At the ML-r2SCAN level, Mg₆CoN₅ [P6₃/mcm, #193] shows an effective electron mass in the c direction of 9.1 m_0. At the ML-r2SCAN+rVV10 level, C₃H₁₀N₂TeZn [Pbcm, #57] shows an effective electron mass in the c direction of 0.59 m_0. According to ML-r2SCAN+rVV10, TlSrTeBr [R3m] has an effective electron mass in the c direction of 0.81 m_0. According to ML-r2SCAN+rVV10, K₇Zn₄In₇Se₁₀S₈ [P2₁, #4] has an effective electron mass in the c direction of 0.29 m_0. At the ML-r2SCAN+U level, RaHgF₄ [Cmc2₁, #36] shows an effective electron mass in the c direction of 0.58 m_0. According to ML-r2SCAN, MgSr₂V₂S₈ [Imm2, #44] has an effective electron mass in the c direction of 3.3 m_0. At the ML-r2SCAN+rVV10 level, Ba2Sr4U3Ag3S15 [Cmc21] shows an effective electron mass in the c direction of 12.2 m_0. According to ML-r2SCAN+rVV10, FrSn₃H₁₄N [P1, #1] has an effective electron mass in the c direction of 0.90 m_0. At the ML-r2SCAN level, Li₂VZrTe₄ [P-6m2, #187] shows an effective electron mass in the c direction of 1.36 m_0. At the ML-r2SCAN+rVV10 level, Ge₅H₉Br₄FeN₂ [P2₁, #4] shows an effective electron mass in the c direction of 15.4 m_0. At the ML-r2SCAN level, MgThGe₃O₉ [P-4m2, #115] shows an effective electron mass in the c direction of 0.47 m_0. At the ML-r2SCAN+rVV10 level, Zn₂In₄TeSe₃S₂ [P6₃mc, #186] shows an effective electron mass in the c direction of 0.177 m_0.